Estimates for ideal, clean interfaces

Cr(110) on ErMg(100) was studied in estimated r2SCAN+rVV10, where its work of separation (WoS) equals 2.73 J/m².